Within ML-r2SCAN meta-GGA, Ag and Nb on each other's sites in Ag3NbS4 (P-43m) (charge: 0) is found to have a swap energy ΔE_swap for two nearby atoms of 3.88 eV.